* Sr2MnN3 (Fmm2): ML-r2SCAN meta-GGA mh* 2.1 m_0
* monoclinic NiTiNb₂O₈ (P2): ML-r2SCAN meta-GGA mh* 5 m_0
* monoclinic C₈H₆Cu₂I₂N₂ (P2₁/c): ML-r²SCAN+rVV10 mh* 4 m_0
* hexagonal NaBaAs (P6̄2m): ML-r²SCAN+rVV10 mh* 0.5 m_0
* trigonal K₂Pb₂BiSb (P3m1): ML-r²SCAN+rVV10 mh* 0.27 m_0
* Au2ScInO4 (R-3m): ML-r²SCAN+rVV10 mh* 0.8 m_0
* triclinic YSiB₂O₅N (P1̄): ML-r2SCAN meta-GGA mh* 4 m_0
* monoclinic Cs₃InOS₂ (C2/m): ML-r²SCAN+rVV10 mh* 6 m_0